# Learned estimates of DFT results for known or invented materials (not first-principles results)

Ti(0001) on MoO3(100) (molybdite structure) by ML-r²SCAN+rVV10 (remark: this method failed a lab check) → work of adhesion (lesser of the work of separation and twice the metal surface energy) 3.76 J/m2
CaCO3(10−14) (calcite structure) with a Pt3Sn(111) overlayer by ML-r²SCAN+rVV10 (remark: this method failed a lab check) → work of adhesion (lesser of the work of separation and twice the metal surface energy) 0.65 J/m2
Co-terminated CoSi(111) (FeSi structure) with a Nb(110) overlayer by ML-r²SCAN+rVV10 (remark: this method failed a lab check) → work of adhesion (lesser of the work of separation and twice the metal surface energy) 4.45 J/m2
TeO2(100) (paratellurite structure) with a Sb(0001) overlayer by ML-r²SCAN+rVV10 (remark: this method failed a lab check) → work of adhesion (lesser of the work of separation and twice the metal surface energy) 0.249 J/m2
CeO2(110) (fluorite structure) with a CuPd(110) overlayer by ML-r²SCAN+rVV10 (remark: this method failed a lab check) → work of adhesion (lesser of the work of separation and twice the metal surface energy) 1.37 J/m2
RuO2(110) (rutile structure) with a Tl(0001) overlayer by ML-r²SCAN+rVV10 (remark: this method failed a lab check) → work of adhesion (lesser of the work of separation and twice the metal surface energy) 0.94 J/m2
Ga2O3(010) (β-gallia structure) with a TiAl(101) overlayer by ML-r²SCAN+rVV10 (remark: this method failed a lab check) → work of adhesion (lesser of the work of separation and twice the metal surface energy) 2.98 J/m2
VSi-terminated V3Si(001) (A15 structure) with a CuAu(101) overlayer by ML-r²SCAN+rVV10 (remark: this method failed a lab check) → work of adhesion (lesser of the work of separation and twice the metal surface energy) 2.78 J/m2
TiAl(101) on NaTaO3(001) (orthorhombic perovskite structure) by ML-r²SCAN+rVV10 (remark: this method failed a lab check) → work of adhesion (lesser of the work of separation and twice the metal surface energy) 1.78 J/m2
Cd(0001) on ZrO2-ended BaZrO3(001) (cubic perovskite structure) by ML-r²SCAN+rVV10 (remark: this method failed a lab check) → work of adhesion (lesser of the work of separation and twice the metal surface energy) 0.67 J/m2
YAlO3(001) (orthorhombic perovskite structure) with a Ru(0001) overlayer by ML-r²SCAN+rVV10 (remark: this method failed a lab check) → work of adhesion (lesser of the work of separation and twice the metal surface energy) 1.72 J/m2
Sc2Si2O7(111) (thortveitite structure) with a Cr(110) overlayer by ML-r²SCAN+rVV10 (remark: this method failed a lab check) → work of adhesion (lesser of the work of separation and twice the metal surface energy) 1.60 J/m2
V-terminated V3Si(111) (A15 structure) with a Sr(001) overlayer by ML-r²SCAN+rVV10 (remark: this method failed a lab check) → work of adhesion (lesser of the work of separation and twice the metal surface energy) 0.84 J/m2
TaN(110) (rock salt structure) with a Ca(001) overlayer by ML-r²SCAN+rVV10 (remark: this method failed a lab check) → work of adhesion (lesser of the work of separation and twice the metal surface energy) 1.10 J/m2
Mo-terminated Mo3Si(001) (A15 structure) with a Ga(010) overlayer by ML-r²SCAN+rVV10 (remark: this method failed a lab check) → work of adhesion (lesser of the work of separation and twice the metal surface energy) 2.66 J/m2
SnO(001) (litharge structure) with a Cr(110) overlayer by ML-r²SCAN+rVV10 (remark: this method failed a lab check) → work of adhesion (lesser of the work of separation and twice the metal surface energy) 1.47 J/m2